ML estimates for real and hypothetical materials.

NaBa3OsO6 (R-3c)
functional: ML-DFT-r2SCAN
E<sub>form</sub> (SOC): -2.41 eV per atom

MoSiV<sub>2</sub> (P4<sub>2</sub>/mmc)
functional: ML-DFT-r2SCAN
elastic modulus: 329 GPa

F<sub>6</sub>HgIrTl (P312)
functional: ML-r2SCAN+rVV10 shifted to the HSE06 gap
direct-transition absorption onset at α = 1 × 10⁴ cm⁻¹: 2.38 eV

C14H16S4 (P-1)
functional: ML-r2SCAN+rVV10
ρ<sub>calc</sub>: 1.46 g/cc

O<sub>2</sub>Pt (R-3m), H interstitial defect (H<sub>i</sub>), at the allowed chemical potentials that minimize its formation energy
functional: ML-r2SCAN+rVV10 with HSE06 band edges
remark: further charges may be stable
E<sub>f</sub>(q = -1, E<sub>F</sub> = E<sub>VBM</sub>): 4.06 eV

CCaNi<sub>3</sub> (Pm-3m)
functional: ML-DFT-r2SCAN
total magnetic moment per atom: 0.001 μB per atom

Cs6Sn3Te2S4O3 (P21/m)
functional: ML-r2SCAN+rVV10 shifted to the HSE06 gap
direct-transition absorption onset at α = 10 × 10⁴ cm⁻¹: 3.60 eV

Sb<sub>4</sub>Ta<sub>5</sub> (I4/m)
functional: ML-DFT-r2SCAN
vibrational free energy at 1000 K: -430 meV atom⁻¹